These calculated values have been blurred a little, so none is exact

compound; symmetry; system; functional; remark; result
rutile SnO2; -; vacant Sn site beside F at an O site; approximate HSE06; "the host may rearrange around F_O–v_Sn(+1); the host may rearrange around F_O–v_Sn(0); F_O–v_Sn can rearrange into a lower defect"; energy of the +1/0 transition above the valence band top 1.42 eV
CuAu-I ordered InGaAs2; -; S_As-Si_In pair, an ordered alloy; approximate HSE06; -; binding energy of the +2 complex -0.44 eV
SiC; -; diffusing B interstitials in the +3 charge state, 3C; approximate HSE06; -; hopping barrier for long-range diffusion (in all three dimensions) 3.52 eV
beta-Ga2O3; C2/m; sulfur in place of one oxygen atom beside an aluminum atom occupying a gallium site; approximate HSE06; the host may rearrange around Al_Ga–S_O(+4); ε(+4/+2) referenced to the valence band edge 1.27 eV
rhombohedral LaAlO3; -; Hf_Al-Si_Al pair; approximate HSE06; -; neutral complex dissociation energy -0.12 eV
bixbyite Sc2O3; -; nearest-neighbor pair of a Sc vacancy and substitutional Zr on the Sc sublattice; approximate HSE06; "the host may rearrange around Zr_Sc–v_Sc(+2); the host may rearrange around v_Sc(+1)"; binding energy (positive if they attract) (Zr_Sc(+1) + v_Sc(+1) → Zr_Sc–v_Sc(+2)) -0.13 eV
hexagonal La2O3; P-3m1; V_O-V_O complex; approximate HSE06; -; thermodynamic -1/-2 level above the valence band 4.42 eV
GaP; F-43m; Ga-site Si with an adjacent Ga vacancy in charge state -2, zinc-blende; approximate HSE06; -; migration enthalpy (in all three dimensions) 2.29 eV
alpha-Al2O3; -; Mg at a site normally held by Al next to a single Mg atom replacing Al; approximate HSE06; -; transition level above valence band (0/-1) 1.14 eV
monoclinic HfO2; P21/c; interstitial H with the W_Hf substitutional defect as its nearest neighbour; approximate HSE06; -; binding energy for W_Hf(+2) + H_i(+1) → W_Hf–H_i(+3) -0.02 eV
Hf0.5Zr0.5O2 in hafnia's polar orthorhombic form, with Hf and Zr in alternate (001) planes; -; -1 state of interstitial F atoms; approximate r2SCAN; -; migration energy (along [0 0 1]) 1.4 eV
hexagonal GaN; -; Be replacing a Ga atom beside Be replacing a Ga atom; approximate HSE06; -; defect-pair binding energy for Be_Ga(-1) + Be_Ga(-1) → Be_Ga–Be_Ga(-2) -0.26 eV
wurtzite AlN; P63mc; nearest-neighbour pair of the Li_Al substitutional defect and one C atom in place of a host N atom; approximate HSE06; "C_N–Li_Al(+4) can rearrange into a lower defect; C_N–Li_Al(+4) may not be converged; C_N–Li_Al(+3) can rearrange into a lower defect; C_N–Li_Al can rearrange into a lower defect"; transition level for +4/+3 relative to the VBM 0.18 eV
In2O3; Ia-3; interstitial K diffusion, bixbyite, charge +1; approximate r2SCAN; -; kinetic barrier to long-range diffusion (in all three dimensions) 1.73 eV
monoclinic ZrO2; -; Al on Zr's site next to Ta on Zr's site; approximate HSE06; -; equilibrium binding energy at the conduction band's bottom 0.4 eV
ZnS; -; diffusing Zr interstitials, q = +2, zinc-blende; approximate r2SCAN; -; diffusion barrier (in all three dimensions) 0.9 eV
wurtzite BeO; -; B replacing a Be atom paired with Li on the Be site; approximate HSE06; "some electrons of B_Be–Li_Be(-4) may be the host's own; B_Be–Li_Be(-4) may not be converged"; distance of the -2/-4 level below the conduction band 0.21 eV
diamond cubic Si; Fd-3m; first-neighbour pair formed by the Fe interstitial and In on the Si sublattice; approximate HSE06; -; association energy for In_Si(0) + Fe_i(+1) → In_Si–Fe_i(+1) 0.89 eV
tetragonal SrTiO3; I4/mcm; vacancy left by a missing O atom directly beside the Fe-on-Ti substitution; approximate HSE06; "sensitive to the host's soft mode; the perfect host can distort, which the reference lacks"; reaction energy gain for Fe_Ti(-2) + v_O(+2) → Fe_Ti–v_O(0) 0.07 eV
rutile TiO2; -; Al_Ti substitution next to Ga on the Ti site; approximate HSE06; "sensitive to the host's soft mode; the host may rearrange around Al_Ti–Ga_Ti(+1)"; fixed-charge binding energy (q = +1) 0.8 eV
ZB GaAs; -; Zn at a site normally held by Ga with Te on the As sublattice as its nearest neighbour; approximate HSE06; -; charge-neutral pair binding energy 1.39 eV
InGaZnO4; P2/m; N at an O site beside a Li_Zn substitution, an ordered alloy; approximate HSE06; "Li_Zn–N_O(+4) has rearranged away from the named sites; Li_Zn–N_O(+4) may not be converged"; E(+4/+3) − E_VBM 0.62 eV
2H-WSe2; -; O_Se-Re_W complex; approximate HSE06; the donor level of Re_W is probably too deep; binding energy (positive if they attract) (O_Se(0) + Re_W(-1) → O_Se–Re_W(-1)) 0.04 eV
ZnSe; F-43m; Ag_int(+1), zinc-blende; approximate r2SCAN; -; diffusion barrier (in all three dimensions) 0.05 eV